Output of a DFT surrogate for possibly hypothetical materials:

ML-DD-RSH-CAM predicts that Pt on Hf's site in La6HfO8(PO4)2 in C2 (remark: further charges may be stable) has an E(+/0) - E_VBM of 1.91 eV.

ML-r2SCAN+U gives triclinic Y₂MgPdO₆ in #2 an electron effective mass m* of 2.71 mₑ.

ML-r2SCAN+rVV10 with HSE06 band edges predicts that Pt₃Sn(111) on La-ended X1 oxyorthosilicate-structured La₂SiO₅(010) has a φBn of 3.12 eV.

ML-r2SCAN+rVV10 gives orthorhombic bismuth oxyselenide (Bi₂O₂Se) in #58 a direction-averaged phonon thermal conductivity of the isotopically pure crystal at 300 K from the Boltzmann transport equation with r2SCAN of 1.60 W/m-K.